compound, space group, functional, refractive index at 589 nm
C15H13Cl2SrOS, "P-1, no. 2", ML-r²SCAN+rVV10 shifted to the HSE06 gap, 1.87
Ca3P3N7, P2/c, ML-r²SCAN shifted to the HSE06 gap, 2.08
LuBTeO6, "P-31c, no. 163", ML-r²SCAN+U shifted to the HSE06 gap, 1.87
chromium nickel oxide (Cr2NiO4), "Imma, no. 74", ML-r²SCAN+U shifted to the HSE06 gap, 2.25
lithium potassium rhenium oxide (Li3K2ReO6), "P31m, no. 157", ML-r²SCAN shifted to the HSE06 gap, 2.00
C15H8N2OS, "P21, no. 4", ML-r²SCAN+rVV10 shifted to the HSE06 gap, 2.19
Mn3Rh2Sb(AsO4)6, "P1, no. 1", ML-r²SCAN+U shifted to the HSE06 gap, 2.15
Ge24H16Cd2N14O6, "P-1, no. 2", ML-r²SCAN+rVV10 shifted to the HSE06 gap, 2.26
InNaBr4, Ima2, ML-r²SCAN+rVV10 shifted to the HSE06 gap, 1.86
Rb(H2S)(SeH), C2/m, ML-r²SCAN+rVV10 shifted to the HSE06 gap, 1.81
strontium neptunium oxide (SrNp2O6), "C2/c, no. 15", ML-r²SCAN shifted to the HSE06 gap, 2.21
cesium holmium tungsten oxide (CsHoW2O8), "P2/c, no. 13", ML-r²SCAN shifted to the HSE06 gap, 2.03
CsRbZrO3, C2/c, ML-r²SCAN shifted to the HSE06 gap, 1.81
nickel rubidium fluoride (NiRbF3), "C2/m, no. 12", ML-r²SCAN+U shifted to the HSE06 gap, 1.53
GeCu2TiO6, P4mm, ML-r²SCAN shifted to the HSE06 gap, 2.08
SrZrH2Cl8, "P-1, no. 2", ML-r²SCAN+rVV10 shifted to the HSE06 gap, 1.79
lanthanum copper oxide (LaCu3O6), "R-3, no. 148", ML-r²SCAN shifted to the HSE06 gap, 3.92
Li2NbVPtO7, P42/mmc, ML-r²SCAN shifted to the HSE06 gap, 2.45
CsAsH18C9Cl6, "P21, no. 4", ML-r²SCAN+rVV10 shifted to the HSE06 gap, 1.74
BaAs2O6, "P63/mcm, no. 193", ML-r²SCAN shifted to the HSE06 gap, 1.81
C10H9K3N2, "P-1, no. 2", ML-r²SCAN+rVV10 shifted to the HSE06 gap, 1.77
C5H7ClN2NiO4, "Pna21, no. 33", ML-r²SCAN+rVV10 shifted to the HSE06 gap, 1.72
Cs6CdTe2Se2, "I212121, no. 24", ML-r²SCAN shifted to the HSE06 gap, 2.14
PdTaO3(BO3), "P-3, no. 147", ML-r²SCAN shifted to the HSE06 gap, 2.69